Machine-learning estimates, not calculations

Al2O3 (R-3c), migration of interstitial Sb, corundum, charge +3 by ML-r2SCAN -> hopping barrier for long-range diffusion 3 eV
zinc-blende InP, interstitial Al atoms in the +3 charge state by ML-predicted r2SCAN -> diffusion barrier 1.41 eV